Estimates for ideal, clean interfaces

film of fcc Cu (110) on trigonal GeO2 (10-10)
functional: ML-predicted r2SCAN+rVV10
remark: this method failed a lab check: work of separation
work of separation: 2.14 J m⁻²

R-3m GaGeTe(0001) on R-3m TlBiS2(0001)
functional: ML-predicted r2SCAN+rVV10
work of separation: 0.22 J m⁻²

film of cubic Laves phase YRh2 (111) on cubic CoSi2 (110)
functional: ML-predicted r2SCAN+rVV10
work of separation: 3.42 J m⁻²

film of tetragonal Pd4S (100) on cubic CuCl (110)
functional: ML-predicted r2SCAN+rVV10
remark: this method failed a lab check: work of separation
work of separation: 1.25 J m⁻²